# Estimates from a network trained on simulations for real and hypothetical materials

two-layer HfSe slab by ML-r²SCAN+rVV10 (remark: this method failed a lab check) -> work of separation 0.518 J/m^2
SrBi6O20P4 (P-1, #2) by ML-r²SCAN -> rigidity modulus 39.3 GPa
a-W0.44Si0.4Zr0.16O2.44 by ML-r²SCAN (remark: a learned potential made the glass) -> total dielectric constant (electronic + ionic) 7.6
Sb2S3 (C2/m, #12), Mg(Sb) defect by ML-r²SCAN+rVV10 with HSE06 band edges (remark: further charges may be stable) -> (0/-1) defect level above the top of the valence band 0.10 eV
MnCdS2 (P3m1, #156), at a temperature of 300 K by ML-r²SCAN -> monoisotopic lattice thermal conductivity 11.3 W/(m K)
CdBeBaSb2 (P-1, #2), temperature: 300 by ML-r²SCAN -> κL (avg., isotopically pure, 300 K, r2SCAN-BTE) 1.48 W/(m K)
body-centered cubic Mo, dilute limit of Ca doping by ML-r²SCAN -> dissolution energy from the elemental solute 2.86 eV
Ga2Li3 (R-3m, #166) by ML-r²SCAN -> room-temperature resistivity 11.9 micro-ohm cm
Li2BaGeTe4 (I-42m) by ML-r²SCAN+rVV10 -> hole effective mass mh* 0.58 m₀
RuAl(110) (Pm-3m)/SrF2(110) (Fm-3m) Schottky contact, lattice match 2 by ML-r²SCAN+rVV10 with HSE06 band edges (remark: this method failed a lab check) -> φBn 3.14 eV
Ti2AlV2ZnGa2 (P4/nmm) by ML-r²SCAN -> free-carrier plasma frequency 2.82 eV
WHfLiNaN4 (I-4, #82) by ML-r²SCAN -> rigidity modulus 39.4 GPa